Estimates from a network trained on simulations for known or invented materials.

Compound & Space group & System & Theory & Remark & Result \\
\hline
tetragonal MgSiN$_2$ (magnesium silicon nitride) & #122 & sulfur interstitial (S$_{\mathrm{i}}$) & an ML model of the study of a defect (r2SCAN, against HSE06's band edges) & further charges may be stable & defect's formation energy in mid-gap, under the growth that favours it 6.80 eV \\
monoclinic As$_2$Se$_2$S & #14 & hydrogen interstitial (H$_{\mathrm{i}}$), in the growth that favours it most & ML-r2SCAN with HSE06 band edges & further charges may be stable & formation energy with Fermi level in mid gap 1.30 eV \\
orthorhombic HgY$_2$S$_4$ & #62 & yttrium on the mercury site (Y$_{\mathrm{Hg}}$), in the growth that favours it most & ML-r2SCAN with HSE06 band edges & further charges may be stable & formation energy with Fermi level in mid gap 0.78 eV \\
rhombohedral ordered GeTe$_{0.5}$Se$_{0.5}$ & #160 & hydrogen interstitial (H$_{\mathrm{i}}$), in the growth that favours it most & ML-r2SCAN+rVV10 with HSE06 band edges & further charges may be stable & formation energy with Fermi level in mid gap 0.78 eV \\